# Surrogate-model predictions for known or invented materials (not simulated directly)

Crystal, Space group, System, Method, Remark, Result
"CaSe(100) deposited on La2TiO5(100), coincidence cell 2", -, -, ML-r2SCAN+rVV10 with HSE06 band edges, -, valence offset (film less substrate) 2.09 eV
Na6GdAlB8O18, P-1, -, ML-r2SCAN and HSE06, -, electronic permittivity 2.43
(0 4 1) orthorhombic Au6Pd5Fe3In2 surface, "Pbam, #55", -, ML-r2SCAN, -, work function 4.76 eV
orthorhombic AlMgLiTe3, "C2221, #20", -, ML-r2SCAN+rVV10, -, formation energy -0.87 eV/atom
monoclinic C21H15FO, "C2, #5", -, ML-HSE06, -, electronic permittivity 2.97
Li2BaMnGe2O8, P-3, -, ML-r2SCAN+U, -, bulk modulus 92 GPa
monolayer α-In2Se3 (tetrahedral In down) on MoSi2(110), -, -, ML-r2SCAN+rVV10 with HSE06 band edges, this method failed a lab check, electron barrier 0.15 eV
tetragonal GaBe2CuS4, "I-4, #82", -, ML-r2SCAN, -, electronic permittivity 6.03
orthorhombic CuIrAu, "Imma, #74", "neutral Va_{Au} defect, Au-rich", ML-PBEsol, -, formation energy 1.12 eV
monoclinic AcY2Tl3Te6, "C2, #5", Te_{Tl} defect, ML-r2SCAN+rVV10 with HSE06 band edges, further charges may be stable, transition level above valence band (0/-1) 0.09 eV
Dy2ZnS4, Pnma, "Al on Zn's site, in the growth that favours it most", ML-r2SCAN with HSE06 band edges, further charges may be stable, formation energy with Fermi level in mid gap -0.72 eV
Sb(0001) on Hf-ended SrHfO3(010) (orthorhombic perovskite structure), -, -, ML-r2SCAN+rVV10 with HSE06 band edges, -, electron barrier 3.36 eV